Machine-learning estimates, not calculations

compound & space group & case & theory & remark & result \\
\hline
CaF2 & Fm-3m & interstitially diffusing Pd [+2], fluorite-type & estimated r2SCAN & - & energy barrier for diffusion (excluding formation) 2.09 eV \\
polar orthorhombic HfO2 & - & complex of one Be atom in place of a host Hf atom and Ca substituting for Hf at nearest-neighbour separation & ML-HSE06 & - & binding energy at E_F = mid-gap -0.31 eV \\
InGaZnO4 & P2/m & Y on the Zn sublattice immediately neighbouring substitutional Si on the Ga site, an ordered alloy & ML-predicted HSE06 & - & binding energy of the neutral pair -0.16 eV \\
β-Ga2O3 & - & complex of Re replacing a Ga atom and interstitial Ga & ML-estimated HSE06 & shallow levels aren't counted & thermodynamic charge transition level (+1/-1) from the valence band 4.06 eV \\
wurtzite AlN & - & one Ni atom in an interstitial position and Ge at a site normally held by Al on neighbouring sites & ML-predicted HSE06 & shallow levels aren't counted & +1/-1 charge-state transition energy above the VBM 4.47 eV \\
rutile SnO2 & - & Ga_O-S_O pair & surrogate HSE06 & shallow levels aren't counted & E(+3/+1) − E_VBM 1.76 eV \\
diamond cubic Si & Fd-3m & V_Si-Fe_i complex & ML-HSE06 & - & complex binding energy, v_Si(-1) + Fe_i(0) → v_Si–Fe_i(-1) 2.02 eV \\
hexagonal GaN & - & one Sr atom in place of a host Ga atom and one Be atom in an interstitial position side by side & ML-predicted HSE06 & - & binding energy for Sr_Ga(-1) + Be_i(+2) → Sr_Ga–Be_i(+1) 1.54 eV \\
α-Al2O3 & - & nearest-neighbor pair of an Al vacancy and substitutional As on the O sublattice & ML-estimated HSE06 & - & binding energy of the -3 complex 1.17 eV \\
hexagonal La2O3 & P-3m1 & complex of Si substituting for O and a Co_i interstitial & ML-predicted HSE06 & - & binding energy associated with Si_O(-2) + Co_i(-1) → Si_O–Co_i(-3) 0.64 eV \\
HfSiO4 & I41/amd & Fe on Hf's site next to interstitial C & ML-estimated HSE06 & - & binding energy with pair and constituents neutral 4.37 eV \\
monoclinic ZrO2 & - & Sc_Zr-O_i complex & ML-predicted HSE06 & - & binding energy of the neutral pair 0.9 eV \\
α-quartz SiO2 & - & Re_Si-Sn_Si pair & estimated HSE06 & - & energy gain upon Re_Si(+3) + Sn_Si(0) → Re_Si–Sn_Si(+3) -0.19 eV \\
SiC & P63mc & Co migration by the interstitial mechanism, 4H, charge +1 & ML-predicted r2SCAN & - & migration barrier 2.21 eV \\
hexagonal GeO2 & - & substitutional Ca on the Ge sublattice next to a vacancy on the O site & surrogate HSE06 & shallow levels aren't counted & +2/+1 level, VBM-referenced 1.2 eV \\
zinc-blende GaSb & F-43m & Se on Sb's site next to interstitial H & ML-HSE06 & - & binding energy for Se_Sb(+1) + H_i(-1) → Se_Sb–H_i(0) 0.87 eV \\